Estimated by a model fitted to DFT

At the ML-estimated r2SCAN+rVV10 level, Im-3m Mo(111) on Pm-3m Ni3Si(111) shows a work per unit area to separate the interface into two free surfaces of 4.08 J/m2.
According to ML-estimated r2SCAN+rVV10, hexagonal PdTe(0001) grown on tetragonal HfSiS(001) has a work per unit area to separate the interface into two free surfaces of 0.91 J/m2.
According to ML-estimated r2SCAN+rVV10, hexagonal Co(101̄1) grown on A15 Cr₃Si(100) has a work per unit area to separate the interface into two free surfaces of 4.92 J/m2.
At the ML-estimated r2SCAN+rVV10 level, orthorhombic Ge₂ON₂(110) grown on orthorhombic Ca₂SiO₄(010) shows a work per unit area to separate the interface into two free surfaces of 2.28 J/m2.
According to ML-estimated r2SCAN+rVV10, ε-Ni₃N(0001) grown on β-ZrMo₂O₈(201̄) (remark: this method failed a lab check: work of separation) has a work per unit area to separate the interface into two free surfaces of 1.58 J/m2.
At the ML-estimated r2SCAN+rVV10 level, I4/mmm Mn2Au(110) on P-62m CaAgAs(10-10) (remark: this method failed a lab check: work of separation) shows a work per unit area to separate the interface into two free surfaces of 1.96 J/m2.
According to ML-estimated r2SCAN+rVV10, hexagonal Ta₄AlC₃(0001) grown on cubic V₃Ge(110) has a work per unit area to separate the interface into two free surfaces of 4.67 J/m2.
At the ML-estimated r2SCAN+rVV10 level, orthorhombic PtGe(001) grown on face-centered cubic Al(100) shows a work per unit area to separate the interface into two free surfaces of 2.15 J/m2.